A fitted model's guesses for real and hypothetical materials (not simulated directly):

compound & symmetry & system & functional & remark & result \\
\hline
amorphous Se oxynitride with 32% N & - & - & an ML model of a learned potential & - & ρ_mass 3.8 g/cm3 \\
a-As52Te48 (at.%) & - & - & ML-r2SCAN+rVV10 & a learned potential made the glass & modulus of elasticity in tension 20 GPa \\
R-3m B(01-12) on P-4m2 Ga2AsP(112) [zincblende (110)], fit 3 & - & - & ML-r2SCAN+rVV10 with HSE06 band edges & - & valence band offset ΔEv (positive if lower in Ga2AsP) 0.2 eV \\
gallium nitride–a-Ti0.6Sc0.4O1.31N0.33 interface & - & - & ML-r2SCAN with hybrid band edges & a learned potential made the glass; this method failed a lab check & conduction band offset ΔEc (positive if lower in GaN) 0.5 eV \\
YPd5Ir2 & P2 & - & ML-r2SCAN & - & plasma frequency ωp 3.5 eV \\
a-(SnO2)0.763(Sc2O3)0.092(In2O3)0.064(ZrO2)0.081 & - & - & ML-r2SCAN+rVV10 & a learned potential made the glass & mass density ρm 6.2 g/cm3 \\
Ag5PtLa6 & Cmmm, orthorhombic & - & ML-r2SCAN & - & plasma frequency ωp 3.8 eV \\
Ag4CuPd & I422, tetragonal & - & ML-r2SCAN & - & heat of formation 0.0 eV per atom \\
Hg2Cu3Pd2(131) surface & Cmcm, orthorhombic & - & ML-r2SCAN & - & work function φ 4.6 eV \\
MnNaBr3 & R-3, rhombohedral & - & ML-HSE06 & - & high-frequency relative permittivity 3.2 \\
CaBi2N3 & Immm & (011) surface & ML-r2SCAN & - & specific surface energy 0.3 J m-2 \\
InPd4Sr2Ge3 & P-4m2, tetragonal & - & ML-r2SCAN & - & shear modulus G 26 GPa \\
Al0.1875Ga0.8125As0.1875P0.8125/GaAs0.6875P0.3125 on InAs(001) & - & - & ML-HSE06 + spin-orbit coupling & this method failed a lab check & valence band offset ΔEv (positive if lower in GaAs0.6875P0.3125) -0.2 eV \\
ScLuF6 & C2/m, monoclinic & - & ML-r2SCAN+rVV10 & - & heat of formation -3.9 eV per atom \\
GaRbK2Cl6 & Fm-3m, cubic & - & ML-r2SCAN & - & high-frequency dielectric constant ε∞ (r2SCAN) 2.5 \\
a-Ge16Si9Te34Se41 (at.%) & - & - & ML-HSE06 & a learned potential made the glass & estimated band gap excluding tail states 1.8 eV \\